Output of a DFT surrogate for possibly hypothetical materials.

According to an ML model of a learned potential, amorphous Si58Sr29Al13 oxide has a density of 3.03 g/cm3.

At the ML model of a learned potential level, a-Al–Ge–Se (9 at.% Al, 38 at.% Ge and 53 at.% Se) shows a density of 4.48 g/cm3.

At the ML model of a learned potential level, amorphous germanium magnesium oxide (Mg/(Ge+Mg) = 0.2) shows a density of 3.36 g/cm3.

According to an ML model of a learned potential, amorphous Sc55La35Ga10 oxide has a density of 4.82 g/cm3.

At the ML model of a learned potential level, a-TiTaSiOx (Ti:Ta:Si = 58:29:13) shows a density of 4.84 g/cm3.

At the ML model of a learned potential level, a-MgSiOx (Mg:Si = 54:46) shows a density of 2.66 g/cm3.

At the ML model of a learned potential level, a-As–Te (46 at.% As and 54 at.% Te) shows a density of 5.39 g/cm3.

At the ML model of a learned potential level, a-SiAlMgOx (Si:Al:Mg = 57:31:12) shows a density of 2.43 g/cm3.

According to an ML model of a learned potential, amorphous Sb26Ge7Se67 has a density of 4.88 g/cm3.

According to an ML model of a learned potential, amorphous Ge28Te56Se16 has a density of 5.04 g/cm3.

According to an ML model of a learned potential, a-Si–As–Se–S (12 at.% Si, 44 at.% As, 21 at.% Se and 23 at.% S) has a density of 3.38 g/cm3.

According to an ML model of a learned potential, a-Si-Sr-O-N (cation ratio Si:Sr = 59:41, N/(N+O) = 0.23) has a density of 3.48 g/cm3.

According to an ML model of a learned potential, a-TaMgScOx (Ta:Mg:Sc = 50:42:8) has a density of 5.89 g/cm3.

At the ML model of a learned potential level, a-Ga–As–Se–S (8 at.% Ga, 31 at.% As, 18 at.% Se and 43 at.% S) shows a density of 3.48 g/cm3.

According to an ML model of a learned potential, a-Ge–As–S (13 at.% Ge, 23 at.% As and 64 at.% S) has a density of 2.70 g/cm3.

According to an ML model of a learned potential, a-SiAlTiScOx (Si:Al:Ti:Sc = 54:33:7:6) has a density of 2.47 g/cm3.

At the ML model of a learned potential level, a-Ti-Si-La-O-N (cation ratio Ti:Si:La = 52:27:21, N/(N+O) = 0.26) shows a density of 4.51 g/cm3.

According to an ML model of a learned potential, amorphous germanium tantalum titanium oxide (Ta/(Ge+Ta+Ti) = 0.13, Ti/(Ge+Ta+Ti) = 0.04) has a density of 3.71 g/cm3.

At the ML model of a learned potential level, a-Ge–Si–As (17 at.% Ge, 27 at.% Si and 56 at.% As) shows a density of 4.28 g/cm3.

At the ML model of a learned potential level, amorphous As46Ga6Se30Te18 shows a density of 4.73 g/cm3.

According to an ML model of a learned potential, a-Ga–Ge–Se–S (11 at.% Ga, 23 at.% Ge, 9 at.% Se and 57 at.% S) has a density of 2.97 g/cm3.

At the ML model of a learned potential level, a-Al-Si-Ta-Sc-O-N (cation ratio Al:Si:Ta:Sc = 42:39:11:8, N/(N+O) = 0.2) shows a density of 3.50 g/cm3.

According to an ML model of a learned potential, a-Si-La-Y-O-N (cation ratio Si:La:Y = 66:28:6, N/(N+O) = 0.2) has a density of 3.94 g/cm3.

According to an ML model of a learned potential, a-SbSe (atomic ratio Sb:Se = 20:80) has a density of 4.77 g/cm3.